Ti (space group P63/mmc), dilute Ni solute
functional: ML-r²SCAN
solution energy relative to the elemental solute: 0.3 eV

Zr3Te4 (space group P-3m1, no. 164)
functional: ML-r2SCAN+rVV10
B_0: 49 GPa

Sr (space group P6_3/mmc, no. 194), dilute-limit Si incorporation
functional: ML-r²SCAN
solution energy relative to the elemental solute: -0.3 eV

La0.5Y0.5Sc0.75Lu0.25O3/LaScO3 on Ba0.5Pb0.5Hf0.25Sn0.75O3(001)
functional: an ML model of a dielectric-dependent hybrid + spin-orbit coupling
remark: this method failed a lab check
conduction band offset ΔE_c (positive if lower in La0.5Y0.5Sc0.75Lu0.25O3): -0.2 eV

Li2Ge2TeSe2 (space group R-3m, no. 166), (10-10) slab
functional: ML-r²SCAN
valence band maximum below the vacuum level: 4.5 eV

SiGe (Ge content 75%)/SiGe (Ge content 28.125%) heterojunction (substrate: Si(110))
functional: ML-HSE06 + spin-orbit coupling
remark: this method failed a lab check
conduction band offset ΔE_c (positive if lower in Si0.25Ge0.75): -0.1 eV

AgHg2BS4 (space group Pmn2_1, no. 31), fluorine dopant on a sulfur site
functional: ML-r2SCAN+rVV10 with HSE06 band edges
remark: further charges may be stable
E(0/−) - E_VBM: 1.4 eV

Cd2TiGeO6 (space group R3, no. 146), (0001) slab
functional: ML-r²SCAN
surface energy γ: 0.9 J/m²

TlSH·3H2O (space group P21/c), interstitial Tl, in the growth that favours it most
functional: ML-r2SCAN+rVV10 with HSE06 band edges
remark: further charges may be stable
defect formation energy at mid-gap: 1.3 eV

ScIr6Ga5 (space group R3m, no. 160)
functional: ML-r²SCAN
estimated bandgap energy: 0.0 eV

R-3 NiTiO3(10-11) on P6/mmm ThIr5(10-10)
functional: ML-r2SCAN+rVV10
remark: this method failed a lab check
ideal work of separation (W_sep): 2.6 J/m²

Bi(0001) on CaO(001) (rock salt structure)
functional: ML-r2SCAN+rVV10
remark: this method failed a lab check
separation work: 0.3 J/m²

NiGe14Si17 (space group Pm, no. 6)
functional: ML-r²SCAN
ρ(300 K): 57 μΩ cm

Te0.44Ta0.42Ti0.1Al0.04O2.19 glass
functional: ML-r2SCAN with HSE06's shift
remark: a learned potential made the glass; this method failed a lab check
estimated Tauc band gap: 3.9 eV

Ba2Cu(PO4)2 (space group C2/m), (101) surface
functional: ML-r²SCAN
valence band maximum below the vacuum level: 5.3 eV

Al(N3)3 (space group Pm-3m), (100) surface
functional: ML-r²SCAN
surface energy γ: 0.1 J/m²

Fe(110)/BP(110), lattice match 4
functional: ML-r2SCAN+rVV10 with HSE06 band edges
remark: this method failed a lab check
Φ_Bn: 1.1 eV

Mg6Ti3O5N4 (space group P-3m1)
functional: ML-r²SCAN
E_form: -2.4 eV/atom

Sb (space group R-3m, no. 166), dilute-limit Rh incorporation
functional: ML-r2SCAN+rVV10
solution energy relative to the elemental solute: 0.2 eV

Yb3Co2NiSn9Pd6 (space group F-43m, no. 216)
functional: ML-r²SCAN
shear modulus G: 35 GPa

Sn0.48Ge0.27Al0.25O1.875 glass
functional: ML-r2SCAN+rVV10
remark: a learned potential made the glass
density ρ: 5.3 g/cm^3

amorphous 62.5Ta₂O₅-29.8Y₂O₃-7.7TiO₂ (mol%)
functional: ML-r2SCAN+rVV10
remark: a learned potential made the glass
density ρ: 7.1 g/cm^3

Sr3SnSe4 (space group Pmn2_1, no. 31)
functional: ML-r2SCAN+rVV10
effective mass of a hole (m*_h): 0.5 m_e

BaSr2Ga2 (space group C2/m, no. 12)
functional: ML-r²SCAN
B_0: 22 GPa